In place of calculations or measurements, all entries below give a machine-learned model's estimate of what the named method would yield. Some random noise has been added.

ML-estimated r²SCAN puts the interface segregation energy (lowest-energy interface site minus semiconductor bulk site) for the As-on-Si substitution in the interfacial region of a-Dy0.9Si0.1O1.55/SiGe(001) (remark: an idealized interface; a learned potential made the glass) at -0.6 eV.
Next is the Mo_i defect located at the Si(001)/PdGe boundary (remark: an idealized interface), where ML-estimated r²SCAN puts the interfacial segregation energy at about -1.69 eV.
For the bulk-to-interface transfer energy (dopant energy at the best interface site minus that in the semiconductor) of a substitutional Sb atom at the junction of PdCu (relaxed from COD 9008813) and Ge(001) (remark: an idealized interface), ML-estimated r²SCAN yields -1.3 eV.
In this work, the bulk-to-interface transfer energy (dopant energy at the best interface site minus that in the semiconductor) for N on the Ge sublattice at the PtIn2/Ge(110) interface (remark: an idealized interface) at the ML-estimated r²SCAN level is about -2.20 eV.
In this work, the segregation energy (final minus initial energy as the dopant leaves the semiconductor interior for the best interface site) for one Bi atom in place of a host Si atom where HfZn2 meets Si(110) (remark: an idealized interface) at the ML-estimated r²SCAN level is -1.7 eV.
The ML-estimated r²SCAN interfacial segregation energy for one Pd atom in an interstitial position at the buried interface of PdCu3-covered Si(110) (remark: an idealized interface) is -1.70 eV.
Applied to VIr on Si(111) with interstitial C at the interface (remark: an idealized interface), ML-estimated r²SCAN gives the energy of segregation (dopant at the optimal interface site minus dopant in the semiconductor) as about -2.12 eV.
ML-estimated r²SCAN predicts the bulk-to-interface transfer energy (dopant energy at the best interface site minus that in the semiconductor) for the Be-on-Si substitution at the interface of HfGe2 on Si(110) (remark: an idealized interface) to be -1.5 eV.
The predicted segregation energy (minimum dopant energy over interface sites minus its energy within the semiconductor) for an extra Cl atom between lattice sites located at the Si(110)/BaGe6 boundary (remark: an idealized interface), using ML-estimated r²SCAN, is -5.2 eV.
If ML-estimated r²SCAN is used for Pd2Si on Ge(111) with the Fe_i defect at the interface (remark: an idealized interface), the resulting minimum segregation energy (interface minus semiconductor interior, at the most favourable site) is -2.12 eV.
Based on ML-estimated r²SCAN, the segregation energy (minimum dopant energy over interface sites minus its energy within the semiconductor) for interstitial Zr at the interface of Ge(001) with an overlayer of Os (remark: an idealized interface) is estimated at -3.3 eV.
The value we adopt for the ML-estimated r²SCAN segregation energy (energy change on moving the dopant from inside the semiconductor to its most stable interface site) of the Co_i defect in the interfacial region of Os (hcp)/Si(110) (remark: an idealized interface) is -2.33 eV.
In this work, the interface segregation energy (lowest-energy interface site minus semiconductor bulk site) for N on a host lattice site at the buried interface of NiGe (MnP type)-covered SiGe(110) (remark: an idealized interface) at the ML-estimated r²SCAN level is -2.1 eV.
In the ML-estimated r²SCAN description of a single Mn interstitial at the a-Al2Mg2O5/Si(001) interface (remark: an idealized interface; a learned potential made the glass), the minimum segregation energy (interface minus semiconductor interior, at the most favourable site) is -0.41 eV.
According to ML-estimated r²SCAN, the bulk-to-interface segregation energy for a substitutional Ga atom at the ScRu/Ge(001) interface (remark: an idealized interface) equals -0.8 eV.
The ML-estimated r²SCAN value of the segregation energy (dopant energy at the best interface site minus that inside the semiconductor) for Zn at a site normally held by Si at the plane of contact between a-Al2Mg2O5 and Si(001) (remark: an idealized interface; a learned potential made the glass) is about -0.20 eV.
Modelling HfIr3 (relaxed from COD 1522740) on Si(001) with Se on a host lattice site at the interface (remark: an idealized interface) with ML-estimated r²SCAN, one finds that the energy of segregation (dopant at the optimal interface site minus dopant in the semiconductor) is -2.07 eV.
